Surrogate-model predictions

ML-estimated r2SCAN+rVV10 predicts that Pt₅Se₄(001) grown on HfRu(100) has an ideal work of separation of 3.48 J/m2. ML-estimated r2SCAN+rVV10 gives Fm-3m GeTe(100) on Pm-3m Ca3SnO(100) an ideal work of separation of 0.97 J/m2. ML-estimated r2SCAN+rVV10 predicts that Nb₃Sn(110) grown on Yb(110) has an ideal work of separation of 2.41 J/m2. ML-estimated r2SCAN+rVV10 gives KCuO₂(010) grown on Rb₂O(111) an ideal work of separation of 0.6 J/m2. ML-estimated r2SCAN+rVV10 gives Mo₂GaC(0001) grown on Rh(111) an ideal work of separation of 5.84 J/m2. ML-estimated r2SCAN+rVV10 predicts that I41/amd Zr9S2(001) on Fm-3m Rh(100) has an ideal work of separation of 5.44 J/m2. ML-estimated r2SCAN+rVV10 gives Pm-3m TiRu(100) on P4/mmm TaRu(110) an ideal work of separation of 5.38 J/m2. ML-estimated r2SCAN+rVV10 predicts that Dy(101̄1) grown on TaN(112̄0) (P6̄2m) has an ideal work of separation of 3.65 J/m2.